Estimated by a model fitted to DFT

estimated r2SCAN gives Ru migration by the interstitial mechanism in Si [Fd-3m] (diamond-cubic, charge +2) a migration barrier of 1.27 eV.
estimated HSE06 predicts that the carbon–cobalt complex (C_O–Coᵢ) in ordered Hf₀.₅Zr₀.₅O₂ [Pc, #7] (an ordered alloy) (remark: shallow levels aren't counted) has a transition level (8+/7+) above E_v of 1.81 eV.